{"formula": "NdTiAs(210)", "sg": "Pnma", "xc": "ML-RPBE", "adsorption energy of OH by RPBE [eV]": -2.16}
{"formula": "Zr2Fe3Si(10-10)", "sg": "P63/mmc", "xc": "ML-DFT (r2SCAN)", "adsorption energy of O by r2SCAN [eV]": -3.04}
{"formula": "ZrTiNb14(221)", "sg": "Cmmm", "xc": "ML-RPBE", "adsorption energy of H by RPBE [eV]": -0.89}
{"formula": "UCl3·6H2O", "sg": "P2/c", "case": "(010) surface", "xc": "an ML model of the study of adsorption in HSE06 (starting from r2SCAN's structures)", "adsorption energy of H by HSE06 [eV]": 0.66}
{"formula": "TiSb(103)", "sg": "I41md", "xc": "an ML model of the study of adsorption in HSE06+D4 (starting from r2SCAN+rVV10's structures)", "adsorption energy of CO by HSE06+D4 [eV]": -1.95}
{"formula": "Sr2AgTe(021)", "sg": "Cmcm", "xc": "an ML model of the study of adsorption in HSE06+D4 (starting from r2SCAN's structures)", "adsorption energy of CO by HSE06+D4 [eV]": -0.99}
{"formula": "La3Co21B5", "sg": "Pm-3m", "case": "(110) surface", "xc": "an ML model of the study of adsorption in HSE06+D4 (starting from r2SCAN's structures)", "adsorption energy of C by HSE06+D4 [eV]": 1.15}
{"formula": "YPdZn(11-21)", "sg": "P-62m", "xc": "ML-DFT (r2SCAN)", "adsorption energy of CO by r2SCAN [eV]": -1.43}
{"formula": "Rb2Pb4O7(10-1)", "sg": "P-1", "xc": "ML-RPBE", "adsorption energy of Cl by RPBE [eV]": 0.04}
{"formula": "Ba6Bi3IrO4(10-12)", "sg": "P63/m", "xc": "ML-RPBE", "adsorption energy of OH by RPBE [eV]": -0.98}
{"formula": "Nb3GaC(021)", "sg": "Cmcm", "xc": "ML-DFT (r2SCAN)", "adsorption energy of H by r2SCAN [eV]": -1.29}
{"formula": "La2Ti3O9(001)", "sg": "C2/m", "xc": "ML-RPBE", "adsorption energy of S by RPBE [eV]": 0.92}